All values below are estimates from a machine-learned model of what the named method would give, not calculations or measurements. Some random noise has been added.

The value we adopt for the estimated r2SCAN+rVV10 film-substrate work of separation (including relaxation, with the impurity remaining on the surface where it is more stable) of the Ag(111)/fluorite-type NiSi2(111) interface with 4.0 atoms of C per square nanometre (remark: this method has passed no lab check, and failed one on pairs that react) is about 1.87 J/m².
Checked the estimated r2SCAN+rVV10 work of separation for B-ended CuAl2-type Ta2B(001) covered first with a sheet density of 1.3e15 C atoms per cm² and then with Nb(110) (remark: this method has passed no lab check, and failed one on pairs that react) and got about 3.8 J/m2.
The short answer is that the estimated HSE06 pair binding strength (energy by which the neutral pair lies below its separate neutral constituents) for Ge substituting for Si and a single Mn interstitial on neighbouring sites in silicon is -0.09 eV.
Density functional theory with estimated r2SCAN+rVV10 puts the work of adhesion (energy per area to part the interface into relaxed surfaces, leaving the impurity where the energy is lower) for rock salt-type MgO(001) coated with W(110), with an amount of O equivalent to 0.75 ML at the boundary (remark: this method failed a lab check: a work of adhesion's change between two substrates) at about 0.6 J/m2.
The estimated HSE06 functional places the association energy (energy released on pairing, with all species neutral) for the 1NN complex of an extra Pd atom between lattice sites with vanadium substituting for Si in Si at 1.9 eV.
Note on an overlayer of Ni(111) on polar orthorhombic hafnia-type ZrO2(100) with C at 2.6 atoms per nm² at the buried interface (remark: not checked against measurements): relaxed separation work (lower of the values for leaving the impurity on the film or on the substrate) with estimated r2SCAN is 1.3 J/m².
